Surrogate-model predictions

wurtzite GaN, Mg at a site normally held by Ga and one Ba atom in place of a host Ga atom on neighbouring sites; surrogate HSE06; binding energy evaluated at the conduction band's bottom -0.35 eV
4H-SiC, V_Si vacancy beside an antimony atom occupying a carbon site; estimated HSE06; association energy for Sb_C(+1) + v_Si(-3) → Sb_C–v_Si(-2) 4.67 eV